These calculated values have been blurred a little, so none is exact.

The entry for Pb(111) on a TiSi-terminated Ti$_{5}$Si$_{3}$(0001) substrate records the approximate r²SCAN+rVV10 interfacial work of separation as about 1.00 J m⁻².
Approximate hybrid DFT (HSE06) predicts the transition level ε(2+/1+) measured from the VBM for the $\mathrm{F_{O}}$-$\mathrm{Hf_{Al}}$ complex in rhombohedral perovskite LaAlO$_{3}$ to be about 5.4 eV.
The approximate hybrid DFT (HSE06) functional places the energy difference, interfacial interstitial minus principal interface site for Cu as an interstitial at the interface of Si0.5Ge0.5 on Si(111) (1.95×10¹⁴ per cm²) (remark: another sort of site lies lower; the alloy is an ordered stand-in) at 0.02 eV.
Approximate DFT (r2SCAN) | crystalline Cr$_{3}$Ni deposited on amorphous Al$_{2}$O$_{3}$, interfacial oxygen 7 nm⁻² (remark: a learned potential made the glass) | unrelaxed work of separation | about 2.11 J m⁻²
We consider the $\mathrm{O_{Se}}$-$\mathrm{O_{Se}}$ complex in 2H-WSe$_{2}$, for which the approximate hybrid DFT (HSE06) pair binding energy (neutral pair from neutral constituents, energy released on pairing) is about -0.21 eV.
